1. CrBe4 (Im-3m), (211) surface: ML-RPBE DFT-RPBE adsorption energy E_ads of Cl -1.7 eV
2. Sc3TiRu4 (P4/mmm), (112) surface: an ML model of the study of adsorption in HSE06+D4 (starting from r2SCAN's structures) adsorption energy ΔE_S calculated with HSE06+D4 -3.5 eV
3. Cu3S (P2/m), (001) surface: ML-RPBE DFT-RPBE adsorption energy E_ads of S 0.3 eV
4. CuSi35Ni24P15 (P1), (001) surface: ML-RPBE DFT-RPBE adsorption energy E_ads of H -0.3 eV
5. Sr4Li3Ag17Sb5 (Ibam), (011) surface: ML-r2SCAN meta-GGA hydrogen adsorption energy calculated with the r²SCAN functional -0.3 eV
6. Ga7S10 (No. 155), (10-11) face: ML-r2SCAN meta-GGA oxygen adsorption energy calculated with the r²SCAN functional 1.3 eV
7. ordered FeAs0.5P0.5 (No. 26), (001) face: ML-RPBE DFT-RPBE adsorption energy E_ads of N 0.3 eV
8. Ga6P3Pt2Au (R-3m), (01-15) surface: ML-RPBE CH3 adsorption energy (RPBE) 0.5 eV
9. HoAgGa (No. 12), (111) face: an ML model of the study of adsorption in HSE06 (starting from r2SCAN+rVV10's structures) energy of oxygen adsorption with the Heyd–Scuseria–Ernzerhof (HSE06) functional -1.9 eV
10. Nb5AlFe20B21W7 (No. 63), (151) face: an ML model of the study of adsorption in HSE06 (starting from r2SCAN's structures) energy of hydrogen adsorption with the Heyd–Scuseria–Ernzerhof (HSE06) functional -0.9 eV
11. RbNiVS3 (No. 11), (100) face: an ML model of the study of adsorption in HSE06 (starting from r2SCAN's structures) OH adsorption energy (HSE06) 0.7 eV
12. In3W2 (No. 166), (0001) face: ML-r2SCAN meta-GGA hydrogen adsorption energy calculated with the r²SCAN functional 0.3 eV
13. La3TaIrC3 (No. 194), (10-10) face: an ML model of the study of adsorption in HSE06 (starting from r2SCAN's structures) energy of fluorine adsorption with the Heyd–Scuseria–Ernzerhof (HSE06) functional -2.9 eV
14. CrPd12Al3 (No. 123), (103) face: ML-r2SCAN meta-GGA ΔE_ads(H2O) at the r²SCAN level -0.6 eV
15. SrFeCoO4 (No. 119), (101) face: an ML model of the study of adsorption in HSE06 (starting from r2SCAN's structures) energy of fluorine adsorption with the Heyd–Scuseria–Ernzerhof (HSE06) functional 0.0 eV
16. Ba2Sn3 (No. 64), (001) face: an ML model of the study of adsorption in HSE06+D4 (starting from r2SCAN's structures) adsorption energy ΔE_O calculated with HSE06+D4 -0.8 eV
17. Mg3Fe4CuSn8 (No. 15), (010) face: ML-r2SCAN meta-GGA ΔE_ads(OH) at the r²SCAN level -1.2 eV
18. V5Te8 (No. 12), (11-1) face: ML-r2SCAN meta-GGA ΔE_ads(HCOO) at the r²SCAN level -1.6 eV
19. ZrNi5Si2 (No. 71), (114) face: ML-RPBE DFT-RPBE adsorption energy E_ads of O -1.0 eV
20. Hf3In2Ga (No. 123), (101) face: ML-RPBE DFT-RPBE adsorption energy E_ads of H -0.6 eV
21. ErV2Cr2Ge3 (I4/mcm), (103) surface: ML-BEEF-vdW, on RPBE's structures energy of adsorption Ead of hydrogen at the BEEF-vdW level -0.6 eV
22. Ag3TeS3I (No. 160), (11-20) face: an ML model of the study of adsorption in HSE06+D4 (starting from r2SCAN's structures) adsorption energy ΔE_O calculated with HSE06+D4 2.1 eV
23. NbNiTe2 (No. 53), (010) face: ML-RPBE DFT-RPBE adsorption energy E_ads of N 1.7 eV
24. Al4InCo8Ni13Mo2 (No. 139), (301) face: ML-RPBE DFT-RPBE adsorption energy E_ads of S -2.0 eV